Task: estimate the ML-r2SCAN result for Na2MgO2 in P21/c.
Answer: equivalent Debye temperature for the first phonon frequency moment 576 K

Q: What does ML-r2SCAN+U give for Mg₂TiCu₂PdO₈ in Imma, #74?
A: The equivalent Debye temperature for the first phonon frequency moment is 726 K.

Task: estimate the ML-r2SCAN+rVV10 result for AgAl₃As₂Se₂ in P4̄m2, #115.
Answer: equivalent Debye temperature for the first phonon frequency moment 394 K

Task: estimate the ML-r2SCAN+U result for Fe2InO4 in Cm.
Answer: equivalent Debye temperature for the first phonon frequency moment 620 K

Q: What does ML-r2SCAN give for nickel antimonide (Ni₃Sb) in Pmmn, #59?
A: The equivalent Debye temperature for the first phonon frequency moment is 314 K.

Q: What does ML-r2SCAN give for magnesium barium zinc fluoride (MgBa₂ZnF₈) in P1̄, #2?
A: The equivalent Debye temperature for the first phonon frequency moment is 444 K.

Task: estimate the ML-r2SCAN result for lithium palladium carbide (Li₂PdC₂) in P3̄m1, #164.
Answer: equivalent Debye temperature for the first phonon frequency moment 821 K

Q: What does ML-r2SCAN+U give for YNiO₃ (yttrium nickelate) in P3̄c1, #165?
A: The equivalent Debye temperature for the first phonon frequency moment is 645 K.

Q: What does ML-r2SCAN give for SnZn2S3 in Cmc21?
A: The equivalent Debye temperature for the first phonon frequency moment is 358 K.

Q: What does ML-r2SCAN+rVV10 give for Ba₂Bi₂O₂Te₃ in C2/m, #12?
A: The equivalent Debye temperature for the first phonon frequency moment is 272 K.

Task: estimate the ML-r2SCAN+U result for Lu₆CuNi₃Sb₂O₁₆ in Pc, #7.
Answer: equivalent Debye temperature for the first phonon frequency moment 588 K

Q: What does ML-r2SCAN give for Li2Ca7Hf7O23 in Cc?
A: The equivalent Debye temperature for the first phonon frequency moment is 622 K.

Q: What does ML-r2SCAN give for TeBaP₂ in I4̄2d, #122?
A: The equivalent Debye temperature for the first phonon frequency moment is 316 K.

Task: estimate the ML-r2SCAN result for cesium niobium fluoride (Cs₂NbF₆) in P3̄m1, #164.
Answer: equivalent Debye temperature for the first phonon frequency moment 389 K

Q: What does ML-r2SCAN give for Ag2AlP6 in Pnnm?
A: The equivalent Debye temperature for the first phonon frequency moment is 476 K.

Task: estimate the ML-r2SCAN+U result for iron tin molybdenum fluoride (FeSn₂MoF₁₁) in P2₁/c, #14.
Answer: equivalent Debye temperature for the first phonon frequency moment 476 K

Task: estimate the ML-r2SCAN+rVV10 result for barium calcium telluride (Ba₄CaTe₅) in I4, #79.
Answer: equivalent Debye temperature for the first phonon frequency moment 167 K

Task: estimate the ML-r2SCAN+U result for cubic perovskite cesium trifluorozincate.
Answer: equivalent Debye temperature for the first phonon frequency moment 375 K

Task: estimate the ML-r2SCAN result for calcium zinc phosphide (Ca₃Zn₂P₄) in C2/m, #12.
Answer: equivalent Debye temperature for the first phonon frequency moment 378 K

Q: What does ML-r2SCAN give for scandium gallium arsenide (ScGaAs₂) in Cmc2₁, #36?
A: The equivalent Debye temperature for the first phonon frequency moment is 325 K.

Q: What does ML-r2SCAN give for TaRhP in Pnma?
A: The equivalent Debye temperature for the first phonon frequency moment is 394 K.

Task: estimate the ML-r2SCAN result for half-Heusler DyNiSb.
Answer: equivalent Debye temperature for the first phonon frequency moment 266 K

Q: What does ML-r2SCAN give for titanium copper arsenide (TiCuAs) in Cmcm, #63?
A: The equivalent Debye temperature for the first phonon frequency moment is 348 K.

Task: estimate the ML-r2SCAN+U result for ZnMnGa4O8 in F-43m.
Answer: equivalent Debye temperature for the first phonon frequency moment 703 K

Q: What does ML-r2SCAN give for Sr₆MgSn(BO₃)₆ in R3̄, #148?
A: The equivalent Debye temperature for the first phonon frequency moment is 919 K.

Q: What does ML-r2SCAN give for Y3Nb6As2S10 in C2/c?
A: The equivalent Debye temperature for the first phonon frequency moment is 435 K.

Task: estimate the ML-r2SCAN result for Rb2YIO6 in R-3m.
Answer: equivalent Debye temperature for the first phonon frequency moment 596 K

Q: What does ML-r2SCAN give for gallium zirconium niobium oxide (GaZrNbO₆) in P4₂nm, #102?
A: The equivalent Debye temperature for the first phonon frequency moment is 705 K.

Task: estimate the ML-r2SCAN+rVV10 result for potassium magnesium tin sulfide (K₂MgSnS₄) in P222₁, #17.
Answer: equivalent Debye temperature for the first phonon frequency moment 360 K

Q: What does ML-r2SCAN+rVV10 give for Bi₂Te₃ (dibismuth tritelluride) in R3̄m, #166?
A: The equivalent Debye temperature for the first phonon frequency moment is 157 K.

Task: estimate the ML-r2SCAN result for CaY2O6 in P-31m.
Answer: equivalent Debye temperature for the first phonon frequency moment 623 K

Q: What does ML-r2SCAN give for HfSnS in P4/nmm?
A: The equivalent Debye temperature for the first phonon frequency moment is 314 K.